Neural-network predictions for materials that may not exist (not calculations)

When the Ag3Sb–GaSb(100) interface is calculated with ML-r2SCAN, the specific interfacial energy is 0.5 J/m².
We ran ML-r2SCAN on TiAl on F-terminated diamond(001) and found that its specific interfacial energy is -2.1 J/m².
When the Hf2Pd–3C-SiC(110) interface is calculated with ML-r2SCAN, the specific interfacial energy is 1.3 J/m².
We ran ML-r2SCAN on the Hf2Ga3–AlP(001) interface and found that its specific interfacial energy is 0.8 J/m².
We ran ML-r2SCAN on the NiAs–InAlAs2(001) interface and found that its specific interfacial energy is 0.9 J/m².
When the La2Ni3–AlN(0001) interface is calculated with ML-r2SCAN, the specific interfacial energy is 1.3 J/m².
When the MoNi3–AlSb(001) interface is calculated with ML-r2SCAN, the specific interfacial energy is 0.5 J/m².
We ran ML-r2SCAN on the Pd2Ge–Si(111) interface, with segregated Ge and found that its specific interfacial energy is 0.4 J/m².
When the HfSi2–ZnO(000-1) interface is calculated with ML-r2SCAN, the specific interfacial energy is -3.1 J/m².
When the Er3Si5–AlP(001) interface is calculated with ML-r2SCAN, the specific interfacial energy is 0.2 J/m².
When the HfZn2–AlGaN2(10-10) interface is calculated with ML-r2SCAN, the specific interfacial energy is -0.1 J/m².
When the Ni3Ge–ZnO(0001) interface is calculated with ML-r2SCAN, the specific interfacial energy is 1.6 J/m².
When the Sc3CoC4–BeTe(110) interface is calculated with ML-r2SCAN, the specific interfacial energy is -0.1 J/m².
We ran ML-r2SCAN on the RuB2–3C-SiC(110) interface and found that its specific interfacial energy is 2.5 J/m².
When the RhGa–O-terminated diamond(110) interface is calculated with ML-r2SCAN, the specific interfacial energy is 0.7 J/m².
When the Ni2P–β-Ga2O3(010) interface is calculated with ML-r2SCAN, the specific interfacial energy is 1.5 J/m².
When Nb6C5 on GaAs(110) is calculated with ML-r2SCAN, the specific interfacial energy is 1.1 J/m².
When the TiRh3–ZnTe(110) interface is calculated with ML-r2SCAN, the specific interfacial energy is 0.7 J/m².
When the VN–H-terminated diamond(110) interface is calculated with ML-r2SCAN, the specific interfacial energy is 0.6 J/m².
We ran ML-r2SCAN on TiRe on GaN(000-1) and found that its specific interfacial energy is 1.2 J/m².
When the RhBi2–GaN(10-10) interface is calculated with ML-r2SCAN, the specific interfacial energy is 1.7 J/m².
When Au on CdZnTe2(001) is calculated with ML-r2SCAN, the specific interfacial energy is 0.6 J/m².
When the TiNi–CdSe(10-10) interface is calculated with ML-r2SCAN, the specific interfacial energy is 0.0 J/m².
We ran ML-r2SCAN on LaS on BAs(110) and found that its specific interfacial energy is 0.8 J/m².
We ran ML-r2SCAN on ZrAl3 on In2AsP(001) and found that its specific interfacial energy is 0.7 J/m².
We ran ML-r2SCAN on the MgAu–diamond(110) interface and found that its specific interfacial energy is 4.4 J/m².
When VN on InGaP2(001) is calculated with ML-r2SCAN, the specific interfacial energy is 0.8 J/m².
We ran ML-r2SCAN on the Au2Pb–InGaAs2(110) interface and found that its specific interfacial energy is 0.4 J/m².
When the W5Si3–Si(100) interface, with segregated F is calculated with ML-r2SCAN, the specific interfacial energy is 0.8 J/m².
When the TaPt3–AlGaN2(0001) interface is calculated with ML-r2SCAN, the specific interfacial energy is 1.8 J/m².
When the VRh3–InAlP2(110) interface is calculated with ML-r2SCAN, the specific interfacial energy is 0.1 J/m².
We ran ML-r2SCAN on PdAs2 on F-terminated diamond(001) and found that its specific interfacial energy is -2.9 J/m².